Surrogate-model predictions

With estimated r2SCAN+rVV10, we obtain for I4/mcm SrS2(112) on Fd-3m ZnGa2O4(110) a work of separation per unit area of 1.22 J m-2.
Calculations on the Nb-ended Nb2AlC (0001)–Pb (001) interface with estimated r2SCAN+rVV10 (remark: this method has passed no lab check, and failed one on pairs that react) yield an interface separation energy of 2.57 J m-2.
With estimated r2SCAN+rVV10, we obtain for the YB6 (111)–Cr (110) interface (remark: this method has passed no lab check, and failed one on pairs that react) an interface separation energy of 3.44 J m-2.
Calculations on rhombohedral RbSmSe2 (10-14) with a trigonal MgCl2 (0001) overlayer with estimated r2SCAN+rVV10 yield a work of separation per unit area of 0.22 J m-2.
Calculations on orthorhombic FeAl3Si2 (001) with a tetragonal CoPt (001) overlayer with estimated r2SCAN+rVV10 yield a work of separation per unit area of 4.82 J m-2.
Calculations on P6/mmm SrPd5(0001) on Pmn21 WTe2(001) with estimated r2SCAN+rVV10 yield a work of separation per unit area of 1.52 J m-2.
Calculations on In(101) on ZrSi(111) (FeB structure) with estimated r2SCAN+rVV10 (remark: this method has passed no lab check, and failed one on pairs that react) yield an interface separation energy of 1.64 J m-2.
Calculations on P63/mmc Ru(10-11) on I4/mmm NbPd3(001) with estimated r2SCAN+rVV10 yield a work of separation per unit area of 5.7 J m-2.
With estimated r2SCAN+rVV10, we obtain for hexagonal CuScO2 (10-10) with a trigonal AgScSe2 (10-10) overlayer a work of separation per unit area of 0.89 J m-2.
With estimated r2SCAN+rVV10, we obtain for trigonal InSiTe3 (0001) with a cubic NiAl (111) overlayer (remark: this method failed a lab check: work of separation) a work of separation per unit area of 1.57 J m-2.
Calculations on orthorhombic Pd7Se4 (100) with a monoclinic Nb2Se3 (10-1) overlayer with estimated r2SCAN+rVV10 yield a work of separation per unit area of 1.15 J m-2.
With estimated r2SCAN+rVV10, we obtain for Pm-3m TmTl(100) on Fm-3m La(100) a work of separation per unit area of 2.43 J m-2.
Calculations on monoclinic Ga2O3 (100) with a B2 TiRe (110) overlayer with estimated r2SCAN+rVV10 (remark: this method failed a lab check: work of separation) yield a work of separation per unit area of 1.56 J m-2.
Calculations on F-43m VFeSb(110) on P21/c Ca3WO6(010) with estimated r2SCAN+rVV10 yield a work of separation per unit area of 1.86 J m-2.
With estimated r2SCAN+rVV10, we obtain for tetragonal Ti5Te4 (110) with a tetragonal TaO2 (110) overlayer a work of separation per unit area of 1.33 J m-2.
Calculations on I-42m Cu2HgSiTe4(001) on P42/mnm FeGa3(001) with estimated r2SCAN+rVV10 yield a work of separation per unit area of 1.23 J m-2.
With estimated r2SCAN+rVV10, we obtain for I4/mmm In(001) on Fd-3m MgCu2(110) a work of separation per unit area of 2.22 J m-2.
Calculations on trigonal CaCd2Sb2 (10-11) with a fcc Au (110) overlayer with estimated r2SCAN+rVV10 (remark: this method failed a lab check: work of separation) yield a work of separation per unit area of 1.41 J m-2.
With estimated r2SCAN+rVV10, we obtain for α-ZnAl2S4 (110) with a hexagonal MnSb (10-10) overlayer (remark: this method failed a lab check: work of separation) a work of separation per unit area of 0.73 J m-2.
With estimated r2SCAN+rVV10, we obtain for the HfSi (210)–Ta (110) interface (remark: this method has passed no lab check, and failed one on pairs that react) an interface separation energy of 4 J m-2.
With estimated r2SCAN+rVV10, we obtain for tetragonal Ti2N (110) with a bcc Nb (111) overlayer a work of separation per unit area of 3.98 J m-2.
Calculations on orthorhombic BaCl2 (100) with a hexagonal Cr2AlC (0001) overlayer with estimated r2SCAN+rVV10 (remark: this method failed a lab check: work of separation) yield a work of separation per unit area of 0.71 J m-2.
With estimated r2SCAN+rVV10, we obtain for R-3c Fe2O3(0001) on P-3m1 CaMg2As2(0001) a work of separation per unit area of 1.88 J m-2.
With estimated r2SCAN+rVV10, we obtain for orthorhombic LaOS (110) with a hexagonal Ti2InN (10-10) overlayer (remark: this method failed a lab check: work of separation) a work of separation per unit area of 1.14 J m-2.